Estimated by a model fitted to DFT

Migration of the Mn_Si–V_Si pair in 4H-carborundum (space group No. 186) (charge state +2) was studied in ML-predicted HSE06 hybrid DFT, where its migration barrier equals 5.19 eV.
Interstitial Sb diffusion in tetragonal zirconium(IV) oxide (space group No. 137) (charge state +5) was studied in ML-estimated HSE06 hybrid DFT, where its migration barrier equals 2.91 eV.
Migration of the Fe_Zn–V_Zn pair in zincblende zinc telluride (space group No. 216) (charge state -3) was studied in ML-estimated r2SCAN meta-GGA, where its migration barrier equals 1.17 eV.
Migration of the Si_Ga–V_Ga pair in zincblende gallium(III) antimonide (space group No. 216) (charge state +2) was studied in surrogate r2SCAN meta-GGA, where its migration barrier equals 1.91 eV.